Rough figures, taken from calculations and perturbed at random

Within approximate DFT (r2SCAN), vanadium migration by the interstitial mechanism in LiTaO3 in R3c (rhombohedral, charge +2, unpaired electrons: 3) is found to have a 3D migration energy barrier E$_{m}$ of 2.94 eV.

Within approximate hybrid DFT (HSE06), Al migration by the vacancy mechanism in GeO2 in P42/mnm (rutile, on Ge's site, paired with a vacancy of Ge, charge -5) (remark: The guest and the vacancy have formal charges of one sign, so they may repel, and be kept together only by the definition) is found to have a migration barrier along [1 $\bar{1}$ 0] of 3.01 eV.